* amorphous Si57Nb32Al11 oxide: ML-r2SCAN (remark: a learned potential made the glass) ε(0) 6.95
* delafossite PtCoO2(0001)/cubic PbS(100) Schottky contact: ML-r2SCAN+rVV10 with HSE06 band edges (remark: this method failed a lab check) Schottky barrier Φ_n -0.01 eV
* orthorhombic Ba4NiO6 (barium nickel oxide) (No. 63), (011)-oriented surface, from the bulk band edges: ML-HSE06 ionization potential 4.21 eV
* triclinic Ca2 Cl2 F1 I2 Li1 (No. 2): ML-r2SCAN+rVV10 CBM effective mass 0.77 mₑ
* fcc Zn(111)/cubic MgRh2O4(111) Schottky contact, lattice match 3: ML-r2SCAN+rVV10 with HSE06 band edges (remark: this method failed a lab check) Schottky barrier Φ_n 1.34 eV
* tetragonal Ca5Au2O8 (calcium gold oxide) (No. 139), (112)-oriented surface: ML-r2SCAN E_surf 1.02 J m-2
* Y3Au2 on SiGe(110): ML-r2SCAN with HSE06 band edges (remark: this method failed a lab check) Schottky barrier Φ_n 0.58 eV
* amorphous Al0.93In0.07 alloy: ML-r2SCAN with HSE06's shift (remark: a learned potential made the glass; this method failed a lab check) predicted Tauc-plot optical bandgap 2.13 eV
* Rb2ZrBr6 (R-3): ML-r2SCAN+rVV10 CBM effective mass 2.8 mₑ
* HfSi on O-terminated diamond(110): ML-r2SCAN interfacial energy σ -2.93 J m-2
* cubic Cd2V2O7 (cadmium vanadium oxide) (No. 227), (331)-oriented surface: ML-r2SCAN ionization potential 6.69 eV
* AlIr gate on ZrO2, with 4.5 interfacial O atoms per nm²: ML-r2SCAN (remark: a learned potential made the glass) work of separation W_sep without relaxation 4.13 J m-2
* hexagonal Be(10-10)/cubic AlP(111)A Schottky contact: ML-r2SCAN+rVV10 with HSE06 band edges (remark: this method failed a lab check) Schottky barrier Φ_n 0.75 eV
* C13H10O4S2 (P21/m): ML-HSEsol electronic dielectric constant 3.12
* cubic Sn4CuAl3 intermetallic (No. 215): ML-r2SCAN bulk modulus B 59 GPa
* Sc2S3 (Fddd), (103) surface, from the bulk band edges: ML-r2SCAN ionization potential 5.84 eV
* trigonal K1 O8 P2 Ta1 (No. 147): ML-r2SCANh electronic dielectric constant 2.68
* Sr2Sn (I4/mmm): ML-r2SCAN+rVV10 formation energy from the elements -0.68 eV per atom
* KNbO3/Ba0.5Sr0.5TiO3 on NdScO3(001): an ML model of a dielectric-dependent hybrid + SOC (remark: this method failed a lab check) ΔE_v (KNbO3 relative to Ba0.5Sr0.5TiO3) -0.14 eV
* triclinic Fr4La2O5 (francium lanthanum oxide) (No. 2), (-111)-oriented surface: ML-r2SCAN+rVV10 ionization potential 2.57 eV
* orthorhombic La3Zn3Al8 intermetallic (No. 71): ML-r2SCAN bulk modulus B 73 GPa
* a-Zr0.46Hf0.46Ca0.08O1.92: ML-r2SCAN+rVV10 (remark: a learned potential made the glass) gravimetric density 7.15 g/cm3
* Ba2MgZn5 (P1): ML-r2SCAN shear modulus G 12.1 GPa
* monoclinic Cu2 Ge1 O5 (No. 6): ML-r2SCAN shear modulus G 37.7 GPa